Surrogate-model predictions

MgS (100) (Fm-3m)/ZrCoBi (110) (F-43m) stack
functional: ML-r2SCAN+rVV10
work of separation: 0.89 J/m2

WSi2 (001) (I4/mmm)/Hf2S (10-10) (P63/mmc) stack
functional: ML-r2SCAN+rVV10
work of separation: 2.56 J/m2

Nb2C (100) (Pnma)/RbNdS2 (10-11) (R-3m) stack
functional: ML-r2SCAN+rVV10
remark: this method failed a lab check: work of separation
work of separation: 1.21 J/m2

Fm-3m Ni(111) on Fm-3m RbF(100)
functional: ML-r2SCAN+rVV10
remark: this method failed a lab check: work of separation
work of separation: 0.33 J/m2